These calculated values have been blurred a little, so none is exact

[approximate r2SCAN] SiC (P63mc), Al on the Si site paired with a Si vacancy [-2], 4H, unpaired electrons: 3 (remark: The lowest form has the vacancy as far from the guest as the definition allows, so they may repel, and be kept together only by the definition; If the spin changes on the way, to 1 unpaired electrons, the barrier in r2SCAN could be as low as 3.64 eV): activation energy for migration (within the (0 0 1) plane) = 3.52 eV